{"formula": "a-HfO2/MnTa interface, with 4.5 interfacial O atoms per nm²", "xc": "ML-DFT (r2SCAN)", "remark": "a learned potential made the glass; this method failed a lab check", "effective work function of the metal on the dielectric [eV]": 4.1}
{"formula": "BaPb on amorphous Al2O3", "xc": "ML-DFT (r2SCAN)", "remark": "a learned potential made the glass; this method failed a lab check", "effective work function of the metal on the dielectric [eV]": 3.3}
{"formula": "Cd3Al on amorphous HfO2 with 4.5 O/nm² between them", "xc": "ML-DFT (r2SCAN)", "remark": "a learned potential made the glass; this method failed a lab check", "effective work function of the metal on the dielectric [eV]": 4.2}
{"formula": "TiLu on amorphous ZrO2", "xc": "ML-DFT (r2SCAN)", "remark": "a learned potential made the glass; this method failed a lab check", "effective work function of the metal on the dielectric [eV]": 3.6}
{"formula": "a-Al2O3/crystalline Mo3V interface, with 4.5 interfacial O atoms per nm²", "xc": "ML-DFT (r2SCAN)", "remark": "a learned potential made the glass; this method failed a lab check", "effective work function of the metal on the dielectric [eV]": 4.4}
{"formula": "WNb on amorphous SiO2", "xc": "ML-DFT (r2SCAN)", "remark": "a learned potential made the glass; this method failed a lab check", "effective work function of the metal on the dielectric [eV]": 4.0}
{"formula": "a-HfO2/crystalline Cu3Ta interface, with 2 interfacial O atoms per nm²", "xc": "ML-DFT (r2SCAN)", "remark": "a learned potential made the glass; this method failed a lab check", "effective work function of the metal on the dielectric [eV]": 4.2}
{"formula": "a-ZrO2/NiRh interface", "xc": "ML-DFT (r2SCAN)", "remark": "a learned potential made the glass; this method failed a lab check", "effective work function of the metal on the dielectric [eV]": 4.6}
{"formula": "CaCo on amorphous HfO2 with 4.5 O/nm² between them", "xc": "ML-DFT (r2SCAN)", "remark": "a learned potential made the glass; this method failed a lab check", "effective work function of the metal on the dielectric [eV]": 3.4}
{"formula": "a-HfO2/HfMn interface", "xc": "ML-DFT (r2SCAN)", "remark": "a learned potential made the glass; this method failed a lab check", "effective work function of the metal on the dielectric [eV]": 3.5}
{"formula": "LaMo on amorphous Al2O3", "xc": "ML-DFT (r2SCAN)", "remark": "a learned potential made the glass; this method failed a lab check", "effective work function of the metal on the dielectric [eV]": 3.4}
{"formula": "a-ZrO2/Al3Mo interface", "xc": "ML-DFT (r2SCAN)", "remark": "a learned potential made the glass; this method failed a lab check", "effective work function of the metal on the dielectric [eV]": 3.7}
{"formula": "crystalline NbAlC2 on amorphous HfSiO4 with 7 O/nm² between them", "xc": "ML-DFT (r2SCAN)", "remark": "a learned potential made the glass; this method failed a lab check", "effective work function of the metal on the dielectric [eV]": 4.3}
{"formula": "a-HfO2/FeAl interface", "xc": "ML-DFT (r2SCAN)", "remark": "a learned potential made the glass; this method failed a lab check", "effective work function of the metal on the dielectric [eV]": 3.5}
{"formula": "crystalline Ti3NbC4 on amorphous Al2O3", "xc": "ML-DFT (r2SCAN)", "remark": "a learned potential made the glass; this method failed a lab check", "effective work function of the metal on the dielectric [eV]": 4.3}
{"formula": "a-Al2O3/Mg3Al interface", "xc": "ML-DFT (r2SCAN)", "remark": "a learned potential made the glass; this method failed a lab check", "effective work function of the metal on the dielectric [eV]": 3.4}
{"formula": "a-ZrO2/crystalline NbTaC2 interface, with 4.5 interfacial O atoms per nm²", "xc": "ML-DFT (r2SCAN)", "remark": "a learned potential made the glass; this method failed a lab check", "effective work function of the metal on the dielectric [eV]": 3.8}
{"formula": "a-Al2O3/Mn interface, with 7 interfacial O atoms per nm²", "xc": "ML-DFT (r2SCAN)", "remark": "a learned potential made the glass; this method failed a lab check", "effective work function of the metal on the dielectric [eV]": 5.2}
{"formula": "a-HfO2/largely disordered IrLu interface", "xc": "ML-DFT (r2SCAN)", "remark": "a learned potential made the glass; this method failed a lab check", "effective work function of the metal on the dielectric [eV]": 3.6}
{"formula": "a-ZrO2/crystalline Ba3Zn interface, with 4.5 interfacial O atoms per nm²", "xc": "ML-DFT (r2SCAN)", "remark": "a learned potential made the glass; this method failed a lab check", "effective work function of the metal on the dielectric [eV]": 3.5}
{"formula": "a-Al2O3/Pt3Tc interface", "xc": "ML-DFT (r2SCAN)", "remark": "a learned potential made the glass; this method failed a lab check", "effective work function of the metal on the dielectric [eV]": 5.1}
{"formula": "a-Al2O3/Tl3Mn interface", "xc": "ML-DFT (r2SCAN)", "remark": "a learned potential made the glass; this method failed a lab check", "effective work function of the metal on the dielectric [eV]": 3.8}
{"formula": "AlW on amorphous ZrO2 with 2 O/nm² between them", "xc": "ML-DFT (r2SCAN)", "remark": "a learned potential made the glass; this method failed a lab check", "effective work function of the metal on the dielectric [eV]": 3.8}
{"formula": "a-HfO2/crystalline Cr3TaC4 interface, with 7 interfacial O atoms per nm²", "xc": "ML-DFT (r2SCAN)", "remark": "a learned potential made the glass; this method failed a lab check", "effective work function of the metal on the dielectric [eV]": 4.4}